Surrogate-model predictions

surrogate DFT-HSE06 predicts that S on Ge's site next to interstitial Na in zinc-blende SiGe in F-43m (an ordered alloy) (remark: shallow levels aren't counted) has an ε(+2/+1) − E_v of 0.08 eV.
surrogate DFT-HSE06 gives a Sn(Si)-Ga(O) pair in alpha-quartz SiO2 (remark: shallow levels aren't counted) an ε(+2/+1) − E_v of 2.12 eV.
ML-estimated DFT-HSE06 predicts that a W(Al)-Li(Al) pair in sapphire (Al2O3) (remark: shallow levels aren't counted) has an ε(-2/-3) − E_v of 7.5 eV.
estimated DFT-HSE06 gives Nb on Al's site next to interstitial Cr in wurtzite AlN in P63mc (remark: shallow levels aren't counted) an ε(+4/+3) − E_v of 1.01 eV.
estimated DFT-HSE06 gives a F(i)-Cd(Cu) pair in Cu2O in Pn-3m, cubic (remark: shallow levels aren't counted) an ε(0/-1) − E_v of 2.01 eV.
ML-predicted DFT-HSE06 gives a Cr(i)-Re(La) pair in rhombohedral LaAlO3 (remark: shallow levels aren't counted) an ε(+2/+1) − E_v of 3.26 eV.
ML-DFT-HSE06 predicts that a Co(i)-Ge(Si) pair in 4H-SiC (remark: shallow levels aren't counted) has an ε(+1/0) − E_v of 2.47 eV.
ML-DFT-HSE06 predicts that a Ga(i)-Ga(i) pair in β-Ga2O3 in C2/m, monoclinic (remark: shallow levels aren't counted) has an ε(+2/0) − E_v of 4.02 eV.
surrogate DFT-HSE06 predicts that a Zr(Si)-Al(Si) pair in Si2N2O in Cmc21, orthorhombic (remark: shallow levels aren't counted) has an ε(0/-1) − E_v of 0.98 eV.
ML-estimated DFT-HSE06 gives Sn on Mo's site next to interstitial K in 2H-MoS2 in P63/mmc (remark: shallow levels aren't counted) an ε(0/-1) − E_v of 0.24 eV.
ML-predicted DFT-HSE06 gives a N(i)-P(O) pair in bixbyite In2O3 (remark: shallow levels aren't counted) an ε(+2/+1) − E_v of 2.15 eV.
ML-estimated DFT-HSE06 predicts that a N(O)-N(O) pair in A-type La2O3 (remark: shallow levels aren't counted) has an ε(+4/+3) − E_v of 1.97 eV.